Approximate values from a learned model (not simulated directly).

## Sn2TaRh (P4/mmm)
ML-r2SCAN results
formation enthalpy with spin-orbit coupling: -0.03 eV/atom

## hexagonal TlSeAt (P6<sub>3</sub>/mmc, #194), T = 300 K
ML-r2SCAN results
median group velocity of heat-carrying phonons: 1.103 km/s